ML-r²SCAN gives rhombohedral Sc14MgZr (R3) a predicted bandgap energy of 0.00 eV.
ML-r²SCAN predicts that Hf and Sc on each other's sites in Sc5Hf3N8 (R-3m) (charge: 0) has an energy cost of swapping two nearby atoms of -0.01 eV.
ML-HSE06 gives orthorhombic Be2GaGe2N5 (C2221) an optical dielectric constant of 4.88.
ML-HSE06 gives La_Sr in trigonal BaSr2O3 (P-3m1) (remark: further charges may be stable) a transition level ε(+/0) measured from the VBM of 4.17 eV.
ML-r²SCAN gives TiNbTeRh (F-43m) a bare plasma frequency ωpl of 1.99 eV.
ML-r²SCAN gives the (100) surface of monoclinic LaY2Mg7Ag4Au10 (Cm) an E_vac − EF of 3.81 eV.
ML-r2SCAN+rVV10 predicts that Pm-3m SmRh(100) on Fm-3m InTe(111), fit 4 (remark: this method failed a lab check) has a work of separation W_sep of 2.75 J/m².
an ML model of a dielectric-dependent hybrid + SOC gives the β-AlxIn1−xGaO3 (x = 0.5)/β-Al0.25In0.5Ga1.25O3 heterojunction, (010) orientation, at the in-plane lattice constant of β-Al0.75In0.5Ga0.75O3 (remark: this method failed a lab check) a CBO (β-Al0.25In0.5Ga1.25O3 relative to β-Al0.5In0.5GaO3) of -0.18 eV.
ML-r²SCAN predicts that cubic MgTiN2 (Fd-3m) has an ε_elec from r2SCAN of 10.6.
ML-r²SCAN gives orthorhombic Ca2HfO4 (Pbam) a hole effective mass of 2.44 mₑ.
ML-r2SCAN+rVV10 with HSE06 band edges predicts that the KPrO2(10-14)/SnO2(110) interface, coincidence cell 2 (remark: 4f levels left out) has a VBO (KPrO2 relative to SnO2) of 1.80 eV.
ML-r²SCAN predicts that amorphous lanthanum aluminum hafnium oxide (Al/(La+Al+Hf) = 0.31, Hf/(La+Al+Hf) = 0.24) (remark: a learned potential made the glass) has a static relative permittivity of 18.9.
ML-r²SCAN predicts that GaVO4 (Cc) has an optical dielectric constant of 2.85.
ML-r2SCAN+rVV10 with HSE06 band edges gives a film of Rh(111) on Al-terminated LiAlO2(101) a Schottky barrier to the conduction band of 3.53 eV.
ML-r2SCAN+rVV10 predicts that the (110) surface of GaVNbO6 (P42nm) has an ionisation energy of 5.83 eV.
ML-r²SCAN gives the (100) surface of Hf2Cu2Al (P21) an E_vac − EF of 4.10 eV.